amorphous Sb44Ga12Se44 by ML-r2SCAN+rVV10 (remark: a learned potential made the glass) -> modulus of elasticity 27.0 GPa
amorphous Lu72Si15Ti13 oxide by ML-r2SCAN+rVV10 (remark: a learned potential made the glass) -> modulus of elasticity 113 GPa